Surrogate-model predictions

ML-predicted DFT-HSE06 gives a N_{O}-Ti_{Be} pair in wurtzite beryllium oxide (P63mc) (remark: shallow levels aren't counted) a (+/0) CTL above the VBM of 5.31 eV.

ML-DFT-HSE06 predicts that a F_{As}-As_{i} pair in gallium arsenide (remark: shallow levels aren't counted) has a (+/0) CTL below the CBM of 0.49 eV.

ML-DFT-HSE06 predicts that Li on Zr's site next to Te on O's site in monoclinic ZrO2 (P21/c) (remark: shallow levels aren't counted) has a (3+/+) CTL above the VBM of 1.62 eV.

ML-predicted DFT-HSE06 predicts that a Ga_{Y}-Te_{O} pair in C-type yttrium oxide has an association energy (Ga_{Y}[0] + Te_{O}[4+] -> (Ga_{Y}-Te_{O})[4+], positive means attraction) of 2.18 eV.

estimated DFT-r2SCAN predicts that diffusion of tellurium-site carbon via tellurium vacancies in zinc telluride (q=0) has a migration barrier of 1.86 eV.

surrogate DFT-HSE06 predicts that a P_{Ge}-S_{Ge} pair in germanium has an association energy (P_{Ge}[+] + S_{Ge}[0] -> (P_{Ge}-S_{Ge})[+], positive means attraction) of 0.92 eV.

ML-estimated DFT-HSE06 gives S on Si's site next to interstitial H in 4H-SiC (P63mc) (remark: shallow levels aren't counted) a (+/0) CTL above the VBM of 2.52 eV.

estimated DFT-HSE06 gives Cr migration by the interstitial mechanism in Ga2O3 (C2/m) (β-phase, charge +1) a migration barrier of 0.32 eV.

estimated DFT-HSE06 gives an Al_{La}-Cl_{i} pair in A-lanthanum oxide an association energy (Al_{La}[0] + Cl_{i}[0] -> (Al_{La}-Cl_{i})[0], positive means attraction) of 0.65 eV.

ML-DFT-HSE06 predicts that a F_{O}-La_{Hf} pair in monoclinic hafnium oxide has an association energy (Fermi level at the host's own trapped hole's level, positive means attraction) of 0.08 eV.

ML-estimated DFT-r2SCAN gives interstitial sulfur (S_{i}) diffusion in silicon nitride (P63/m) (β-phase, q=+2) a migration barrier of 0.68 eV.

estimated DFT-HSE06 gives interstitial carbon (C_{i}) diffusion in germanium dioxide (P3121) (α-quartz, q=0) a migration barrier of 2.21 eV.

estimated DFT-HSE06 gives a C_{Al}-S_{O} pair in α-alumina (R-3c) (remark: shallow levels aren't counted) a (0/−) CTL above the VBM of 5.07 eV.

estimated DFT-HSE06 gives a Ge_{Si}-Lu_{Si} pair in sinoite (disilicon dinitride oxide) (remark: shallow levels aren't counted) a (−/3−) CTL above the VBM of 5.73 eV.

estimated DFT-r2SCAN predicts that diffusion of boron-site lanthanum via boron vacancies in boron arsenide (F-43m) (zinc-blende, q=-3) has a migration barrier of 3.8 eV.

ML-predicted DFT-HSE06 predicts that an Ag_{Si}-As_{Si} pair in silicon has an association energy (EF at the VBM, positive means attraction) of 0.43 eV.

surrogate DFT-HSE06 gives C on O's site next to Re on Sn's site in α-SnO (P4/nmm) an association energy (neutral defects, positive means attraction) of 0.68 eV.

ML-DFT-HSE06 gives an As_{N}-C_{i} pair in aluminum nitride (remark: shallow levels aren't counted) a (+/0) CTL above the VBM of 2.56 eV.

ML-estimated DFT-HSE06 gives a Si_{Ti}-C_{i} pair in anatase titanium dioxide (remark: shallow levels aren't counted) a (4+/2+) CTL above the VBM of 2.84 eV.

ML-DFT-HSE06 gives interstitial bismuth (Bi_{i}) diffusion in magnesium oxide (q=+3) a migration barrier of 2.08 eV.

estimated DFT-HSE06 gives a Be_{In}-Ge_{In} pair in indium phosphide an association energy (EF at midgap, positive means attraction) of 0.23 eV.

ML-DFT-HSE06 gives Ga on Cd's site next to I on Te's site in zinc-blende CdTe (F-43m) an association energy (Ga_{Cd}[+] + I_{Te}[+] + 2 e⁻ -> (Ga_{Cd}-I_{Te})[0], positive means attraction) of -0.13 eV.

estimated DFT-HSE06 gives a P_{Si}-Cr_{i} pair in alpha-quartz silica an association energy (P_{Si}[0] + Cr_{i}[0] -> (P_{Si}-Cr_{i})[0], positive means attraction) of 1.94 eV.

surrogate DFT-HSE06 gives Se migration by the interstitial mechanism in BN (P63/mmc) (hexagonal, charge 0) a migration barrier of 0.14 eV.